compound; space group; system; method; remark; result
Ti3PuP2; Immm; (010) surface; an ML model of the study of adsorption in HSE06+D4 (starting from r2SCAN's structures); -; HSE06+D4 adsorption energy of hydrogen -1.26 eV
Cu2CaGeTe4; Pc; V_Ca^{×}, Ca-rich; ML-r2SCAN meta-GGA; -; ΔE_f 3.84 eV
YSc3O6; Ia-3; calculated at 300 K; ML-r2SCAN meta-GGA; -; isotope-pure lattice thermal conductivity (LTC) 8.7 W m⁻¹ K⁻¹
Ca7Ta(BO3)6; R-3; -; ML-r2SCAN meta-GGA; without LO-TO splitting; highest-frequency Γ mode without LO–TO splitting 1355 cm⁻¹
LaCu2SiP; I4mm; -; ML-r2SCAN meta-GGA; -; E_f -0.75 eV per atom
Sr2AuGa4Al3; P-4m2; -; ML-r2SCAN meta-GGA; -; predicted band gap 0.00 eV
RbLiSe4; P2_12_12_1; Cl_Se; ML-r2SCAN+rVV10 with HSE06 band edges; further charges may be stable; donor level (0/1+) above E_v 0.60 eV
Ca2BN2Cl; Pnma; temperature: 300; ML-r2SCAN meta-GGA; -; mean κ_lat at 300 K with no phonon–isotope scattering (r2SCAN phonon BTE) 3.8 W m⁻¹ K⁻¹
CdSe/InAsSb (31.25% Sb) interface on ZnTe(001); -; -; ML-HSE06 + SOC; this method failed a lab check; conduction band offset of the second layer with respect to the first layer -0.16 eV
a-Ca-Sr-Hf-Y-O (cation ratio Ca:Sr:Hf:Y = 46:27:20:7); -; -; ML-r2SCAN+rVV10; a learned potential made the glass; mass density (ρ) 4.85 g cm⁻³
Sn(100) in contact with LiF(110); -; -; ML-r2SCAN+rVV10 with HSE06 band edges; -; n-SBH 6.11 eV
YIr2Si2; P4/nmm; -; ML-r2SCAN meta-GGA; -; unscreened plasma frequency 4.09 eV
NiAl(110) in contact with TaN-ended ε-TaN-structured TaN(11−21); -; -; ML-r2SCAN+rVV10; this method failed a lab check; work of separation (WoS) 2.71 J/m^2
RuAl(110) on SnO2(101) (rutile structure); -; -; ML-r2SCAN+rVV10 with HSE06 band edges; -; n-SBH -0.13 eV
KLi3Dy2O7; C2/m; -; ML-r2SCAN meta-GGA; -; shear modulus μ 43.1 GPa
amorphous Al53Si24B13P10 oxide; -; -; ML-r2SCAN+rVV10; a learned potential made the glass; Young's modulus of elasticity 86 GPa
(10-12) SrIn2Ge2 surface; P-3m1; -; ML-r2SCAN meta-GGA; -; E_surf 0.62 J/m^2
Ca4HgO5; C2/m; -; ML-r2SCANh; -; static k value 17.3
a-Y-Sc-Ta-O (cation ratio Y:Sc:Ta = 51:36:13); -; -; ML-r2SCAN meta-GGA; a learned potential made the glass; low-frequency dielectric constant 20.1
amorphous HfO2/crystalline Ti3Os interface; -; -; ML-r2SCAN meta-GGA; a learned potential made the glass; unrelaxed W_sep 4.26 J/m^2
(001) V2SiO5 surface; I4_1/amd; -; ML-r2SCAN meta-GGA; -; ionization energy 4.66 eV
MgGeN2; Pna2_1; -; ML-r2SCAN meta-GGA; -; direction-averaged coefficient of linear thermal expansion (CLTE) at 300 K 4.2 ×10⁻⁶ K⁻¹
Ag12HgS6; R-3; -; ML-r2SCAN+rVV10; -; conduction-band effective mass 0.34 m_e
Y3ZrZn4; P4/mmm; -; ML-r2SCAN meta-GGA; -; unscreened plasma frequency 3.18 eV